Learned estimates of DFT results for real and hypothetical materials (not first-principles results)

Calculations on Eu on Zn's site in ZnCO3 (R-3c) with ML-r²SCAN with HSE06 band edges (remark: further charges may be stable) yield a transition level above valence band (+1/0) of 3.07 eV. With ML-DD-RSH-CAM, we obtain for the Te(Ge) defect in Ge₂SiO₆ (C2/c) (remark: further charges may be stable) a transition level above valence band (+1/0) of 4.33 eV. With ML-hybrid DFT (HSE06), we obtain for Sb on Ba's site in Ba2SiP4 (Pnma) (remark: further charges may be stable) a transition level above valence band (+1/0) of 1.08 eV. Calculations on the Hᵢ defect in TaVO₅ (P2₁/c) with ML-DD-RSH-CAM (remark: further charges may be stable) yield a transition level above valence band (+1/0) of 3.20 eV. Calculations on Se on As's site in BaSr2As2 (P-3m1) with ML-r²SCAN+rVV10 with HSE06 band edges (remark: further charges may be stable) yield a transition level above valence band (+1/0) of 1.97 eV. Calculations on the Al(Mg) defect in ordered MgSiAs₀.₅P₁.₅ (C2) with ML-r²SCAN with HSE06 band edges (remark: further charges may be stable) yield a transition level above valence band (+1/0) of 1.88 eV. Calculations on the Cl(O) defect in Ca₂Pt₃O₈ (R3̄m) with ML-hybrid DFT (HSE06) (remark: further charges may be stable) yield a transition level above valence band (+1/0) of 1.34 eV. Calculations on the Beᵢ defect in CdBeSe₂ (Pna2₁) with ML-hybrid DFT (HSE06) (remark: further charges may be stable) yield a transition level above valence band (+1/0) of 2.44 eV. Calculations on interstitial Ca in Ba3CaSi2 (Ibam) with ML-r²SCAN with HSE06 band edges (remark: further charges may be stable) yield a transition level above valence band (+1/0) of 0.31 eV. With ML-DD-RSH-CAM, we obtain for As on S's site in LaEr3S6 (P21/m) (remark: further charges may be stable; 4f levels left out) a transition level above valence band (+1/0) of 0.94 eV. With ML-r²SCAN with HSE06 band edges, we obtain for S on F's site in LiNF6 (R-3) (remark: further charges may be stable) a transition level above valence band (+1/0) of 3.07 eV. Calculations on the Mo(V) defect in V₃SbP₂O₁₅ (Cmme) with ML-hybrid DFT (HSE06) (remark: further charges may be stable) yield a transition level above valence band (+1/0) of 2.33 eV. With ML-r²SCAN with HSE06 band edges, we obtain for the Fe(Zn) defect in Zn₂Mo₃O₈ (P6₃mc) (remark: further charges may be stable) a transition level above valence band (+1/0) of 1.60 eV. With ML-r²SCAN with HSE06 band edges, we obtain for the Hᵢ defect in Sr(SCN)₂ (C2/c) (remark: further charges may be stable) a transition level above valence band (+1/0) of 2.36 eV. Calculations on the Vac(P) defect in BaCeP₂ (R3̄m) with ML-hybrid DFT (HSE06) (remark: further charges may be stable) yield a transition level above valence band (+1/0) of 1.00 eV. With ML-hybrid DFT (HSE06), we obtain for the O(N) defect in Y₅ScN₆ (C2/m) (remark: further charges may be stable) a transition level above valence band (+1/0) of 1.09 eV. Calculations on Cl on O's site in Ba3Ti3O6(BO3)2 (P31m) with ML-r²SCAN+rVV10 with HSE06 band edges (remark: further charges may be stable) yield a transition level above valence band (+1/0) of 3.61 eV. With ML-hybrid DFT (HSE06), we obtain for interstitial As in GaInAs2 (P-1) (remark: further charges may be stable) a transition level above valence band (+1/0) of 0.55 eV. With ML-r²SCAN+rVV10 with HSE06 band edges, we obtain for the Teᵢ defect in ordered Hg₀.₂₅Cd₀.₇₅Te (Pmn2₁) (remark: further charges may be stable) a transition level above valence band (+1/0) of 0.29 eV. With ML-r²SCAN with HSE06 band edges, we obtain for Mg on Cu's site in Cu2CdGeSe2S2 (C2) (remark: further charges may be stable) a transition level above valence band (+1/0) of 1.20 eV. With ML-DD-RSH-CAM, we obtain for the W(Ta) defect in YTaO₄ (P2/c) (remark: further charges may be stable) a transition level above valence band (+1/0) of 4.23 eV. Calculations on the Va(O) defect in Ba₃ZnV₂O₉ (P3̄m1) with ML-r²SCAN with HSE06 band edges (remark: further charges may be stable) yield a transition level above valence band (+1/0) of 2.88 eV. Calculations on the N(P) defect in CoP₂ (P2₁/c) with ML-hybrid DFT (HSE06) (remark: further charges may be stable) yield a transition level above valence band (+1/0) of 0.27 eV. With ML-r²SCAN with HSE06 band edges, we obtain for the Cl(O) defect in Mg₂SiO₄ (P3̄m1) (remark: further charges may be stable) a transition level above valence band (+1/0) of 5.73 eV.